Surrogate-model predictions

According to ML-predicted r²SCAN+rVV10, Cu3TaSe4(100) [P-43m] deposited on LaSF(001) [P4/nmm] has a work of separation of 0.84 J/m².
At the ML-predicted r²SCAN+rVV10 level, NbN(100) [Fm-3m] deposited on MgF2(110) [P42/mnm] (remark: this method failed a lab check: work of separation) shows a work of separation of 0.9 J/m².
According to ML-predicted r²SCAN+rVV10, LaMg(110) [Pm-3m] deposited on TaB2(10-11) [P6/mmm] has a work of separation of 2.63 J/m².
According to ML-predicted r²SCAN+rVV10, SrTiO3(100) [Pm-3m] deposited on NaRhO2(10-14) [R-3m] has a work of separation of 1.53 J/m².
At the ML-predicted r²SCAN+rVV10 level, Ta3B2(100) [P4/mbm] deposited on Mo3Ga(110) [Pm-3n] shows a work of separation of 5.36 J/m².
At the ML-predicted r²SCAN+rVV10 level, Pm(0001) [P63/mmc] deposited on ZnV2O6(201) [C2/m] (remark: this method failed a lab check: work of separation) shows a work of separation of 3.22 J/m².
According to ML-predicted r²SCAN+rVV10, Ti3Al(0001) [P63/mmc] deposited on Tc(0001) [P63/mmc] has a work of separation of 5.08 J/m².
According to ML-predicted r²SCAN+rVV10, RuIn3(001) [P42/mnm] deposited on MgTe2(100) [Pa-3] has a work of separation of 1.59 J/m².
At the ML-predicted r²SCAN+rVV10 level, the Ta2C(01−12)/Ir(111) interface (remark: this method has passed no lab check, and failed one on pairs that react) shows a work of separation of 4.77 J/m².
According to ML-predicted r²SCAN+rVV10, Fd-3m Ti2C(100) on Fm-3m SrS(100) (remark: this method failed a lab check: work of separation) has a work of separation of 0.96 J/m².
At the ML-predicted r²SCAN+rVV10 level, Pm-3m YAg(110) on Pm-3m HfRu(110) shows a work of separation of 3.01 J/m².
At the ML-predicted r²SCAN+rVV10 level, Pnma BaCO3(100) on Fm-3m Be2C(111) shows a work of separation of 0.8 J/m².
At the ML-predicted r²SCAN+rVV10 level, the Ni2B(112)/Bi(0001) interface (remark: this method has passed no lab check, and failed one on pairs that react) shows a work of separation of 1.86 J/m².
According to ML-predicted r²SCAN+rVV10, HfC(100) [Fm-3m] deposited on TaC(100) [Fm-3m] has a work of separation of 4.28 J/m².
At the ML-predicted r²SCAN+rVV10 level, P4/mmm NbIr(101) on P21/c MoO2(010) shows a work of separation of 2.77 J/m².
According to ML-predicted r²SCAN+rVV10, Nb3Te(100) [Pm-3n] deposited on ZrN(100) [Fm-3m] has a work of separation of 2.68 J/m².
According to ML-predicted r²SCAN+rVV10, Pbam Ru5Si3(010) on P6/mmm YbSi2(10-11) has a work of separation of 3.79 J/m².
At the ML-predicted r²SCAN+rVV10 level, KH(110) [Fm-3m] deposited on Si3N4(10-10) [P31c] shows a work of separation of 1.99 J/m².
According to ML-predicted r²SCAN+rVV10, Cmcm YGe(010) on R-3m Pt2Te3(0001) has a work of separation of 1.26 J/m².
According to ML-predicted r²SCAN+rVV10, ZrH2(101) [I4/mmm] deposited on Sr2Sn(001) [Pnma] (remark: this method failed a lab check: work of separation) has a work of separation of 1.04 J/m².
According to ML-predicted r²SCAN+rVV10, LiPd(10-10) [P-6m2] deposited on MoS2(0001) [P63/mmc] (remark: this method failed a lab check: work of separation) has a work of separation of 1.39 J/m².
According to ML-predicted r²SCAN+rVV10, Ta2O5(110) [C2/c] deposited on LuN(100) [Fm-3m] has a work of separation of 1.37 J/m².
At the ML-predicted r²SCAN+rVV10 level, Ag(111) [Fm-3m] deposited on CrB(021) [Cmcm] shows a work of separation of 2.77 J/m².
At the ML-predicted r²SCAN+rVV10 level, I41md NbAs(101) on I4/mmm Pa(110) shows a work of separation of 3.31 J/m².
According to ML-predicted r²SCAN+rVV10, LaRh(001) [Cmcm] deposited on CaTi2O4(001) [Cmcm] has a work of separation of 1.69 J/m².
According to ML-predicted r²SCAN+rVV10, LuIr2(100) [Fd-3m] deposited on WSi2(001) [I4/mmm] has a work of separation of 4.3 J/m².
At the ML-predicted r²SCAN+rVV10 level, the TiC(110)/CuAu(101) interface (remark: this method has passed no lab check, and failed one on pairs that react) shows a work of separation of 3.14 J/m².
According to ML-predicted r²SCAN+rVV10, Pd2Si(10-10) [P-62m] deposited on W(110) [Im-3m] has a work of separation of 4.49 J/m².
According to ML-predicted r²SCAN+rVV10, ThN(111) [Fm-3m] deposited on TiO2(101) [I41/amd] (remark: this method failed a lab check: work of separation) has a work of separation of 2.9 J/m².
According to ML-predicted r²SCAN+rVV10, Al(110) [Fm-3m] deposited on Ta2B(101) [I4/mcm] has a work of separation of 3.99 J/m².
At the ML-predicted r²SCAN+rVV10 level, Ru5Si3(110) [Pbam] deposited on HfGeTe4(010) [Cmc21] (remark: this method failed a lab check: work of separation) shows a work of separation of 1.78 J/m².
According to ML-predicted r²SCAN+rVV10, Pd5B2(100) [C2/c] deposited on HgIn(11-20) [R-3m] has a work of separation of 2.56 J/m².